# Surrogate-model predictions for possibly hypothetical materials

compound, space group, theory, remark, result
Ir(100) contact to 1L-GaS, -, ML-r²SCAN+rVV10, -, work of adhesion W_adh for rigid separation 1.44 J m⁻²
Au2Ga on AlGaN2(000-1), -, ML-r²SCAN with HSE06 band edges, this method failed a lab check, φ_Bn 2.25 eV
Ni2Si/GaN(0001), -, ML-DFT-r2SCAN, -, interfacial energy γ 1.96 J m⁻²
HgCa4Te6Se, Fmmm, ML-r²SCAN+rVV10, -, K_0 39.1 GPa